Machine-learning estimates, not calculations

{"compound": "P-3m1 ZrTe2(0001) on P4/nmm Ta2Se(001)", "method": "estimated r2SCAN+rVV10", "work of separation W_sep [J m⁻²]": 0.42}
{"compound": "P4/mmm MnPt(001) on Pm-3m ZrIr3(110)", "method": "estimated r2SCAN+rVV10", "work of separation W_sep [J m⁻²]": 5.42}
{"compound": "Nb3Te4 (10-10) [P63/m]/TmMg (100) [Pm-3m] junction", "method": "estimated r2SCAN+rVV10", "work of separation W_sep [J m⁻²]": 2.19}
{"compound": "AlP (110) [F-43m]/ScAlN2 (110) [Pmc21] [wurtzite (10-10)] junction", "method": "estimated r2SCAN+rVV10", "work of separation W_sep [J m⁻²]": 1.43}
{"compound": "ScAl3 (100) [Pm-3m]/CdGeAs2 (100) [I-42d] junction", "method": "estimated r2SCAN+rVV10", "remark": "this method failed a lab check: work of separation", "work of separation W_sep [J m⁻²]": 1.57}
{"compound": "Zr5Si3 (10-10) [P63/mcm]/YSe (100) [Fm-3m] junction", "method": "estimated r2SCAN+rVV10", "work of separation W_sep [J m⁻²]": 1.96}
{"compound": "Ca2Ta2O7 (100) [Fd-3m]/MgSe (100) [Fm-3m] junction", "method": "estimated r2SCAN+rVV10", "work of separation W_sep [J m⁻²]": 0.71}
{"compound": "Nb5Te4 (110) [I4/m]/Nb3Sn (100) [Pm-3n] junction", "method": "estimated r2SCAN+rVV10", "work of separation W_sep [J m⁻²]": 1.79}
{"compound": "I4/mmm WSi2(101) on Pm-3m ScAl3(100)", "method": "estimated r2SCAN+rVV10", "work of separation W_sep [J m⁻²]": 2.84}
{"compound": "Ti2AlN (0001) [P63/mmc]/BiTi8O7 (010) [Cmmm] junction", "method": "estimated r2SCAN+rVV10", "work of separation W_sep [J m⁻²]": 3.34}
{"compound": "Pb (001)/orthorhombic perovskite-type CaSnO3 (001)", "method": "estimated r2SCAN+rVV10", "remark": "this method failed a lab check: a work of adhesion's change between two substrates", "work of separation W_sep [J m⁻²]": 0.68}
{"compound": "LiNbO2 (0001) [P63/mmc]/B6P (0001) [R-3m] junction", "method": "estimated r2SCAN+rVV10", "work of separation W_sep [J m⁻²]": 0.87}